Machine-learning estimates, not calculations

Compound  Space group  Case  Theory  Activation energy for migration [eV]
SiGe  F-43m  migration of interstitial Ta, ordered zinc-blende, charge +2  ML-HSE06  2.26